According to ML-r2SCAN, Ra2Zr6N9 in P-3 has a mass density of 7.04 g/cm^3. According to ML-r2SCAN, RbNb(PO4)2 in C2/m has a Frohlich coupling strength for holes of 9.0. According to ML-r2SCAN+rVV10, Ba3HfTa4O15 in R3m has an estimated volume deformation potential of the band gap a_V of -2.48 eV. According to ML-r2SCAN, CaPoO3 in R3c has a Young's modulus E of 74 GPa. According to ML-r2SCAN+rVV10, HfO2(110) (Pca21)/tetragonal TeO2(100) has an interface dipole (ID) of 0.13 eV. At the ML-r2SCAN level, In7Co in P2/m shows a ρ·λ of 16.1 ×10⁻¹⁶ Ω m². According to ML-r2SCAN, Sr2MgCu4Ag3 in P-4m2 has a total density of states (TDOS) at E_F of 0.396 per eV per atom. At the ML-r2SCAN level, LaSc2Cu in P4/mmm shows an absorptive part ε_2 of the complex permittivity for 633 nm light of 19.3. At the ML-r2SCAN+U level, MgMn2SnS4O2 in P21 shows a phonon contribution to the Helmholtz free energy (T = 100 K) of 44.6 meV per atom. According to ML-r2SCAN, CoRhGa in P4/nmm has a width of the hyperbolic region of 0.000 eV. According to ML-HSE06 with spin–orbit coupling, the AlGaSb (93.75% Al)/Zn0.25Cd0.75S0.4375Te0.5625 interface, coherently strained to (001)-oriented GaSb has an estimated band gap of Al0.9375Ga0.0625Sb of 1.45 eV. According to ML-HSE06, Cs4K6Hf10Se25 in P-1 has an estimated minimum direct energy gap of 2.10 eV. According to ML-r2SCAN+rVV10, tetragonal RuO2(100)/cubic MgAu(111) has a contact potential difference Φ(RuO2) − Φ(MgAu) of 2.01 eV. At the ML-r2SCAN level, U2NiGa3 in Fmmm shows a visible light transmission (VLT) through a 10 nm film of 22.8 %. According to ML-r2SCAN+rVV10, Rb2KVS4 in Fddd has a phonon contribution to the Helmholtz free energy (T = 100 K) of 25.7 meV per atom. According to ML-r2SCAN+U+rVV10 shifted to the HSE06 gap, KCu4(PO4)3 in P-1 has a long-wavelength refractive-index anisotropy of 0.131.